A fitted model's guesses for real and hypothetical materials (not first-principles results)

Task: estimate the ML-r²SCAN result for BaGeNi2Si2 (space group Pm).
Answer: ε_2 at 1.5 eV excluding the intraband (Drude) term 19

Task: estimate the ML-r²SCAN result for CuHfIn3Pt2Rh2 (space group Amm2).
Answer: ε_2 at 1.5 eV excluding the intraband (Drude) term 24

Q: What does ML-r²SCAN give for Co2PaSi2Y (space group P-62m)?
A: The ε_2 at 1.5 eV excluding the intraband (Drude) term is 25.

Q: What does ML-r²SCAN give for CaRhPdP2 (space group I-4m2)?
A: The ε_2 at 1.5 eV excluding the intraband (Drude) term is 18.

Task: estimate the ML-r²SCAN result for Pd5Pt5Sc4Ta4Y2 (space group P-6m2).
Answer: ε_2 at 1.5 eV excluding the intraband (Drude) term 25

Q: What does ML-r²SCAN give for CoRh7 (space group Fm-3m)?
A: The ε_2 at 1.5 eV excluding the intraband (Drude) term is 45.

Q: What does ML-r²SCAN give for Al2Cu3Ir3 (space group Pmmm)?
A: The ε_2 at 1.5 eV excluding the intraband (Drude) term is 23.

Task: estimate the ML-r²SCAN result for LaMg2Sn3 (space group Cmmm).
Answer: ε_2 at 1.5 eV excluding the intraband (Drude) term 22

Task: estimate the ML-r²SCAN result for Sc2NiAl3 (space group R-3m).
Answer: ε_2 at 1.5 eV excluding the intraband (Drude) term 19

Q: What does ML-r²SCAN give for MgPd2Y6 (space group Immm)?
A: The ε_2 at 1.5 eV excluding the intraband (Drude) term is 24.

Task: estimate the ML-r²SCAN result for Ag2GaMn2Sc (space group F-43m).
Answer: ε_2 at 1.5 eV excluding the intraband (Drude) term 26

Task: estimate the ML-r²SCAN result for FeIrTe4 (space group P21/c).
Answer: ε_2 at 1.5 eV excluding the intraband (Drude) term 16

Q: What does ML-r²SCAN give for Au2Ba8Mo2PdSc2 (space group Imm2)?
A: The ε_2 at 1.5 eV excluding the intraband (Drude) term is 19.

Task: estimate the ML-r²SCAN result for Cr2W3 (space group P-1).
Answer: ε_2 at 1.5 eV excluding the intraband (Drude) term 34

Q: What does ML-r²SCAN give for Ag2BaSc (space group Pnnm)?
A: The ε_2 at 1.5 eV excluding the intraband (Drude) term is 13.

Q: What does ML-r²SCAN give for SrZn10Zr (space group Pmmm)?
A: The ε_2 at 1.5 eV excluding the intraband (Drude) term is 25.